Estimated by a model fitted to DFT

| Compound | Space group | System | Method | Remark | Result |
|---|---|---|---|---|---|
| rock-salt MgO | - | single Mg interstitial immediately neighbouring Y substituting for Mg | ML-predicted HSE06 | - | binding energy with pair and constituents neutral 0.91 eV |
| TiO2 | - | mobile interstitial Pt in charge state +4, rutile | estimated r2SCAN | - | energy barrier for diffusion (excluding formation) 1.7 eV |
| monoclinic HfO2 | P21/c | B_Hf-C_O pair | ML-predicted HSE06 | shallow levels aren't counted | transition level above valence band (+1/-3) 3.73 eV |
| 2H-MoS2 | P63/mmc | one N atom in an interstitial position with a single Cl atom replacing S as its nearest neighbour | ML-HSE06 | - | energy gain upon Cl_S(+1) + N_i(0) → Cl_S–N_i(+1) 0.24 eV |
| Hf0.5Zr0.5O2 in hafnia's polar orthorhombic form, with Hf and Zr in alternate (001) planes | - | Sr at a site normally held by Hf paired with Fe on the Hf sublattice at nearest-neighbour distance | estimated HSE06 | shallow levels aren't counted | ε(+1/0) measured down from the conduction band edge 4.93 eV |
| fluorite CaF2 | - | Si substituting for Ca paired with Be on the Ca sublattice at nearest-neighbour distance | ML-HSE06 | shallow levels aren't counted | thermodynamic 0/-2 level above the valence band 8.36 eV |
| Si2N2O | Cmc21 | migration of interstitial P, orthorhombic, charge +3 | estimated HSE06 | - | migration barrier 1.4 eV |
| α-quartz SiO2 | P3221 | Cu replacing a Si atom next to a missing O atom | estimated HSE06 | - | Fermi-level-dependent binding energy at the conduction band's bottom 1.3 eV |
| monoclinic ZrO2 | P21/c | H_i defect as a nearest neighbour of an extra N atom between lattice sites | surrogate HSE06 | - | binding energy in the neutral charge state 3.45 eV |
| wurtzite AlN | P63mc | Be on Al's site next to Mo on Al's site | ML-HSE06 | shallow levels aren't counted | ε(-1/-2) above the valence band maximum 5.19 eV |
| Ge | Fd-3m | Bi_i in the +3 charge state, diamond-cubic | ML-HSE06 | - | energy barrier for diffusion (excluding formation) 1.5 eV |
| cubic BAs | F-43m | interstitial lithium beside phosphorus substituting for boron | ML-estimated HSE06 | - | binding energy associated with P_B(0) + Li_i(+1) → P_B–Li_i(+1) 0.49 eV |
| cubic BN | - | interstitial Cr next to interstitial O | estimated HSE06 | shallow levels aren't counted | (+1/0) level measured from the valence band maximum 3 eV |
| bixbyite In2O3 | Ia-3 | vacancy left by a missing In atom next to S occupying one O site | ML-HSE06 | - | binding energy for S_O(+2) + v_In(0) → S_O–v_In(+2) 4.68 eV |
| sapphire (Al2O3) | - | extra, interstitial hydrogen atom next to a Ni_i interstitial | ML-estimated HSE06 | - | binding energy for H_i(+1) + Ni_i(0) → H_i–Ni_i(+1) 0.84 eV |
| InGaZnO4 | P2/m | first-neighbour pair formed by Hf at a site normally held by Zn and the Sc_Zn substitutional defect, an ordered alloy | ML-HSE06 | - | binding energy for Hf_Zn(+2) + Sc_Zn(+1) → Hf_Zn–Sc_Zn(+3) -0.43 eV |